Pb2AcBr2F5 (C2/m); ML-r2SCAN meta-GGA; shear modulus: 18 GPa
cubic NbN (100)/cubic Gd₂O₃ (110); ML-r2SCAN+rVV10 with HSE06 band edges (remark: this method failed a lab check; 4f levels left out); Schottky barrier to the conduction band: 1.3 eV
TaCu2(P2O7)2 (P-1), (001) surface, from the bulk band edges; ML-HSE06 hybrid DFT; ionisation energy: 8.4 eV
magnesium nickel niobium oxide (Mg₂NiNb₂O₈) (C2/c), (001) slab; ML-r2SCAN meta-GGA; ionisation energy: 6.6 eV